Machine-learning estimates, not calculations

WSi2(101) [I4/mmm]/Ag2BaGeS4(110) [I-42m] interface / estimated r2SCAN+rVV10 (remark: this method failed a lab check: work of separation) / work of separation: 1.2 J/m²
TiSi2(001) [Fddd]/ZrS2(0001) [P-3m1] interface / estimated r2SCAN+rVV10 (remark: this method failed a lab check: work of separation) / work of separation: 0.8 J/m²
W(110) [Im-3m]/WP2(010) [Cmc21] interface / estimated r2SCAN+rVV10 / work of separation: 3.3 J/m²
ZrH2(112) [I4/mmm]/Ru4Si3(001) [Pnma] interface / estimated r2SCAN+rVV10 / work of separation: 2.8 J/m²
Co2B(101) [I4/mcm]/Ag(100) [Fm-3m] interface / estimated r2SCAN+rVV10 / work of separation: 2.6 J/m²
Pm-3m TmIn3(110) on F-43m ScPdSb(110) / estimated r2SCAN+rVV10 (remark: this method failed a lab check: work of separation) / work of separation: 2.3 J/m²
Ta5B6(010) [Cmmm]/RbAlF4(001) [P4/mbm] interface / estimated r2SCAN+rVV10 (remark: this method failed a lab check: work of separation) / work of separation: 0.3 J/m²
Ta5N6(0001) [P63/mcm]/TbZn(110) [Pm-3m] interface / estimated r2SCAN+rVV10 / work of separation: 2.9 J/m²
P-421c Pd4Se(110) on R-3m Sr3V2O8(01-12) / estimated r2SCAN+rVV10 (remark: this method failed a lab check: work of separation) / work of separation: 1.2 J/m²
NdZn(111) [Pm-3m]/LaMg2(100) [Fd-3m] interface / estimated r2SCAN+rVV10 / work of separation: 2.1 J/m²
PtGe2(101) [Pnnm]/BaF2(110) [Fm-3m] interface / estimated r2SCAN+rVV10 (remark: this method failed a lab check: work of separation) / work of separation: 0.6 J/m²
NbPd3(101) [I4/mmm]/YZn(111) [Pm-3m] interface / estimated r2SCAN+rVV10 / work of separation: 3.7 J/m²
Cmc21 Ge2ON2(110) on P63mc GaN(10-10) / estimated r2SCAN+rVV10 / work of separation: 2.6 J/m²
Nb6C5(11-1) [C2/m]/IrGe(001) [Pnma] interface / estimated r2SCAN+rVV10 / work of separation: 3.5 J/m²
Fm-3m NbC(100) on Pm-3m TbMg(100) / estimated r2SCAN+rVV10 / work of separation: 2.4 J/m²
CuI(110) [F-43m]/Ca3BiN(110) [Pm-3m] interface / estimated r2SCAN+rVV10 / work of separation: 0.6 J/m²